| Formula | Symmetry | Case | Method | Remark | Result |
|---|---|---|---|---|---|
| Dy₂In₂Se | R3̄m | neutral missing In atom (v_In), μ_In at the In-rich limit | ML-r2SCAN meta-GGA | - | E_form 1.44 eV |
| amorphous Ti0.6In0.4O1.8 on 4H-SiC | - | - | ML-r²SCAN with hybrid band edges | a learned potential made the glass; this method failed a lab check | conduction band offset ΔEc (positive if lower in the semiconductor) -0.53 eV |
| amorphous SiO₂–Ir₃Mg interface | - | - | ML-r2SCAN meta-GGA | a learned potential made the glass; this method failed a lab check | effective metal work function 3.71 eV |
| Gd₃Si₅/AlGaN₂(101̄0) | - | - | ML-r²SCAN with HSE06 band edges | this method failed a lab check; 4f levels left out | electron barrier height 1.56 eV |
| CoCuO₅Sc₂ | P3m1 | - | ML-r²SCAN+U | - | me* 3.6 m_e |
| Co₂Si/Si(111), with As segregation | - | - | ML-r2SCAN meta-GGA | - | energy per unit interface area 0.34 J m⁻² |
| Sr2Hf2Sc5In4Cu3 | P4mm | - | ML-r2SCAN meta-GGA | - | predicted bandgap energy 0.00 eV |
| P63/mmc MoSe2(0001) on R-3 MgPdF6(01-12) | - | - | ML-r²SCAN+rVV10 with HSE06 band edges | - | valence band offset ΔEv (positive if lower in the substrate) 3.50 eV |
| Bi₂Fr₃LaO₆ | P3̄m1 | H interstitial defect (Hᵢ) | an ML model of the study of a defect (r²SCAN, against HSE06's band edges) | further charges may be stable | defect formation enthalpy at mid-gap EF under the growth conditions most favourable to the defect 0.58 eV |
| Cr₃La₃MoO₁₅ | Pnn2 | - | ML-r²SCAN+U | - | shear modulus 34.5 GPa |
| TiWSiO4(PO4)2 | P-1 | - | ML-r²SCAN+U+rVV10 | - | shear modulus 41.3 GPa |
| Zr₅Si₃/3C-SiC(100) | - | - | ML-r²SCAN with HSE06 band edges | this method failed a lab check | electron barrier height 0.42 eV |
| GaAs0.375Sb0.625/Hg0.3125Mg0.6875S on InP(110) | - | - | ML-HSE06+SOC | this method failed a lab check | valence band offset ΔEv (positive if lower in the second layer) 2.03 eV |
| Ga₂In₃Sr₄Zr₉ | Pm | - | ML-PBEsol+SOC | - | bulk resistivity at room temperature 148 μΩ cm |
| ordered Cd₀.₂Hg₀.₈Se | I4̄m2 | neutral missing Se atom (v_Se), μ_Se at the Se-rich limit | ML-HSE06 hybrid DFT | - | E_form 1.38 eV |
| Al₇₂N₂₃O₇₂P | P3m1 | neutral missing Al atom (v_Al), μ_Al at the Al-rich limit | ML-r2SCAN meta-GGA | - | E_form 3.95 eV |
| Au₈Ca₃F₃₂Pb | R3̄ | - | ML-r2SCAN meta-GGA | - | predicted bandgap energy 2.52 eV |
| C₁₃H₁₀BrN₃O₃(001) surface | P1̄ | - | ML-r²SCAN+rVV10 | - | valence band maximum below the vacuum level 5.63 eV |
| Y3Cr2BiTe4S8 | P-31m | - | ML-r2SCAN meta-GGA | - | bulk resistivity at room temperature 110 μΩ cm |
| Rb2KScF6 | P21/c | Ca on K's site | ML-HSE06 hybrid DFT | further charges may be stable | (0/1+) donor level above the valence band 8.11 eV |
| amorphous 58.2Y₂O₃–23.6La₂O₃–18.2SiO₂ (mol%) | - | - | an ML model of a learned potential | - | ρ 5.11 g/cm^3 |
| LiBr(110) grown on CsPbCl₃(100) | - | - | ML-r²SCAN+rVV10 | this method failed a lab check | ideal work of separation 0.37 J m⁻² |
| As₄Fe₃Ge₄Pd | P2/m | - | ML-r2SCAN meta-GGA | - | bulk resistivity at room temperature 57 μΩ cm |
| Br₉GaSn₃(102) surface | Pnma | - | ML-r2SCAN meta-GGA | - | γ_surf 0.06 J m⁻² |
| Hg₃O₅Sr₂ | Immm | - | ML-r2SCAN meta-GGA | - | me* 0.49 m_e |
| a-Hf₀.₈₇Lu₀.₁₃O₁.₂₉N₀.₄₃ | - | - | ML-r²SCAN with HSE06's shift | a learned potential made the glass; this method failed a lab check | predicted Tauc bandgap Eg 3.79 eV |
| amorphous Fe58Nb21P21 | - | - | ML-r2SCAN meta-GGA | a learned potential made the glass; the modulus is about 15% above a fully relaxed glass's | Young's modulus E 153 GPa |
| amorphous 58.9Bi₂O₃–22.6ZrO₂–16.1PbO–2.4Ta₂O₅ (mol%) | - | - | ML-r²SCAN+rVV10 | a learned potential made the glass | ρ 7.94 g/cm^3 |
| stack of two In₂S₅ monolayers | - | - | ML-r²SCAN+rVV10 | this method failed a lab check | W_sep 0.380 J m⁻² |
| a-Al₀.₈₄Mg₀.₁₆O₀.₅₆₈N₀.₅₆₈ | - | - | ML-r²SCAN+rVV10 | a learned potential made the glass | Young's modulus E 187 GPa |
| Pt(Te) alloy at 400 K | - | - | ML-r2SCAN meta-GGA | - | Gibbs energy of GB segregation -0.81 eV |
| GaLaOS₂(203) surface | Pca2₁ | from the bulk band edges | ML-r²SCAN+U | - | valence band maximum below the vacuum level 5.96 eV |